Surrogate-model predictions

Crystal  Method  Remark  Work of separation [J/m²]
SnSb$_2$Te$_4$(0001) with a NbSb$_2$(20-1) overlayer  ML-predicted r2SCAN+rVV10  this method failed a lab check: work of separation  0.4
Pt(111) deposited on LiF(001) (rock salt type)  ML-predicted r2SCAN+rVV10  this method failed a lab check: a work of adhesion's change between two substrates  0.51
Ti$_3$Ge(101) with a tetragonal MoO$_2$(101) overlayer  ML-predicted r2SCAN+rVV10  -  4.01
CuPd(110) deposited on GaN(11−20) (wurtzite type)  ML-predicted r2SCAN+rVV10  this method failed its lab check  2.02
SnF$_4$(001) with a ZrRh$_3$(100) overlayer  ML-predicted r2SCAN+rVV10  this method failed a lab check: work of separation  1.46
Si(111) with a PaN(111) overlayer  ML-predicted r2SCAN+rVV10  this method failed a lab check: work of separation  3.12
R-3m Bi4Te3(10-14) on Fm-3m K2O(111)  ML-predicted r2SCAN+rVV10  -  0.35
Au(111) with a Po(100) overlayer  ML-predicted r2SCAN+rVV10  -  1.14
hexagonal GaN(11-20) with a Ta$_5$Ge$_3$(101) overlayer  ML-predicted r2SCAN+rVV10  this method failed a lab check: work of separation  2.83
Ni(111) with a FeNi$_3$(110) overlayer  ML-predicted r2SCAN+rVV10  -  3.95
Pnnm RuSb2(010) on Fm-3m CdF2(111)  ML-predicted r2SCAN+rVV10  -  0.57
I4/m Hf5Te4(100) on I41md NbAs(001)  ML-predicted r2SCAN+rVV10  -  2.01
P-3m1 SnS2(0001) on P63/mmc WS2(0001)  ML-predicted r2SCAN+rVV10  -  0.27
Ge$_2$As$_2$Te$_5$(0001) with an AlN(0001)B overlayer  ML-predicted r2SCAN+rVV10  -  0.77
TiIr$_3$(100) with a WN(10-10) overlayer  ML-predicted r2SCAN+rVV10  -  3.44
Pm-3m ScPd3(100) on Fm-3m SrO(100)  ML-predicted r2SCAN+rVV10  this method failed a lab check: work of separation  1.09